A fitted model's guesses (not calculations):

- Ga2Fe3As2W3 [P-6m2]: ML-r2SCAN plasma frequency 2.09 eV
- AlGaSb (25% Al)/In₀.₅Al₀.₃₁₂₅Ga₀.₁₈₇₅As heterostructure on a (001) InP substrate: ML-HSE06 + spin-orbit coupling (remark: this method failed a lab check) barrier height for holes going from Al₀.₂₅Ga₀.₇₅Sb to In₀.₅Al₀.₃₁₂₅Ga₀.₁₈₇₅As 0.93 eV
- P-6m2 TaN(10-11) on C2/m AlWO4(20-1): ML-r2SCAN+rVV10 with HSE06 band edges (remark: this method failed a lab check) n-type barrier height 0.31 eV
- CuMgCoO3 [P21/m]: ML-HSE06 predicted E_g 2.39 eV
- Sr₃SmCoNO₈ [No. 2], Sr diffusing interstitially, ion charge: 2, path: the easiest: ML-HSE06 on a learned potential's paths migration energy barrier 0.52 eV
- Pd₂ZrGa [No. 59], (021)-oriented surface: an ML model of the study of adsorption in HSE06+D4 (starting from r2SCAN's structures) E_ads of NH₃ (HSE06+D4) -1.30 eV
- nickel monoaluminide (110) on lithium gallate (010) (β-NaFeO2 structure): ML-r2SCAN+rVV10 (remark: this method failed a lab check) W_sep 1.43 J m-2
- Ti₅Fe₁₂Cu₃₂C₁₅ [No. 221]: ML-r2SCAN shear modulus of elasticity 74 GPa
- TaCu₂ [No. 191], (112̄2)-oriented surface: ML-r2SCAN+rVV10 surface energy γ 2.71 J m-2
- Mn₂VO₄ [No. 65]: ML-r2SCAN+U shear modulus of elasticity 60 GPa
- Al₆Sn₈Se₈S₉ [No. 5], (100)-oriented surface: ML-r2SCAN+rVV10 VBM depth below vacuum 5.43 eV
- PbZr₃O₈ [No. 121], evaluated at temperature T = 300 K: ML-r2SCAN lattice thermal conductivity without isotope scattering 2.09 W/mK
- nickel monoboride (110)/cesium lead fluoride (100) stack: ML-r2SCAN+rVV10 with HSE06 band edges (remark: this method failed a lab check) n-type barrier height 1.63 eV
- Y3Ag4AsS8 [R-3m]: ML-HSE06 predicted E_g 1.33 eV
- CaBiCoB2O7 [Cmm2]: ML-r2SCAN valence-band hole effective mass 4.2 m0
- bilayer La2SI2: ML-r2SCAN+rVV10 (remark: this method failed a lab check) work of separation W_sep 0.207 J m-2
- C14H24S2 [P21]: ML-r2SCAN+rVV10 CBM effective mass 3.3 m0
- La₈SnTe₂P₃ [No. 75]: ML-r2SCAN formation energy -1.49 eV atom⁻¹
- Sc₂MnRh₉ [No. 160]: ML-r2SCAN plasma frequency 3.65 eV
- RaSnO₂ [No. 59], (001)-oriented surface, from the bulk band edges: ML-r2SCAN+rVV10 VBM depth below vacuum 4.18 eV
- Pd₂NiIn [No. 51]: ML-r2SCAN predicted E_g 0.00 eV
- Nb₂SiO₇ [No. 2]: ML-r2SCAN+rVV10 bulk elastic modulus 132 GPa
- LaCuO₃(112̄0) grown on sodium nitrate (112̄0): ML-r2SCAN+rVV10 (remark: this method failed a lab check) W_sep 0.75 J m-2
- K₂CdSeS [No. 8]: ML-HSE06 predicted E_g 2.46 eV